Properties predicted by machine learning.

ML-r²SCAN run on PbPt2Se4(103) surface in I4_1/a, No. 88 finished: surface energy γ = 0.6 J/m^2
ML-r2SCAN+rVV10 run on Ag2PbHgTe3As in Cm, (11-1) surface finished: surface energy γ = 0.4 J/m^2
ML-r²SCAN run on MnFeRhSi(111) surface in F-43m, No. 216 finished: surface energy γ = 2.1 J/m^2
ML-r2SCAN+rVV10 run on Cs2SrSb7(1-20) surface in P-1, No. 2 finished: surface energy γ = 0.3 J/m^2